Task: estimate the ML-DFT (r2SCAN) result for YTaIr2Sb2 (C2/m).
Answer: sum of IR intensities 1492 km/mol

Q: What does ML-r2SCAN+rVV10 give for the (100) face of SnAl2Te (No. 122) (from the bulk band edges)?
A: The EA is 3.79 eV.

Q: What does ML-DFT (r2SCAN) give for HfCrNbAu (P4mm)?
A: The E is 129 GPa.

Task: estimate the ML-r2SCAN+rVV10 result for Au2BaGeTe2S2 (No. 5).
Answer: mass density 6.65 g/cc

Q: What does ML-r2SCAN shifted to the HSE06 gap give for AlZnPO (No. 26)?
A: The Abbe's number is 12.5.

Task: estimate the ML-DFT (r2SCAN) result for MgCoAs (Pm).
Answer: largest local spin moment inside an integration sphere 1.12 μ_B

Task: estimate the ML-DFT (r2SCAN) result for Al10Sc5As3C9 (No. 38).
Answer: width of the hyperbolic region 0.085 eV

Task: estimate the ML-r2SCANh result for Mg16SiC7 (No. 225).
Answer: average volume per atom 14.6 A^3/atom

Q: What does ML-DFT (r2SCAN) give for Zr2Al3Ga5Ir2 (I-4m2)?
A: The average interband ε₂ between 800 and 2500 nm is 33.8.

Q: What does ML-DFT (r2SCAN) give for Tl3GeO4 (No. 218)?
A: The E_coh is 3.87 eV atom⁻¹.

Q: What does ML-r2SCAN+rVV10 give for non-crystalline Ge6As11Sb18S65 (at.%) (remark: a learned potential made the glass)?
A: The CN_avg is 2.5.

Q: What does ML-DFT (r2SCAN) give for Re2TaHf (No. 225)?
A: The absorptive part of the interband relative permittivity at 1.25 eV is 14.4.

Task: estimate the ML-DFT (r2SCAN) result for Mg15Mn (No. 221).
Answer: mean phonon frequency 181 1/cm

Q: What does ML-DFT (r2SCAN) give for Tc3Re3Ba8O20 (No. 139)?
A: The mass density is 7.80 g/cc.

Q: What does ML-r2SCAN+rVV10 give for YInO (P-421m)?
A: The R at the reflectance dip is 42.0 %.

Task: estimate the ML-DFT (r2SCAN) result for Ni3TiSc2 (No. 123).
Answer: longitudinal speed of sound 5.71 km/s